Estimated by a model fitted to DFT

surrogate r2SCAN+rVV10 predicts that rock-salt NdTe (100) on monoclinic Nb2Se (100) has an interfacial work of separation of 1.2 J/m².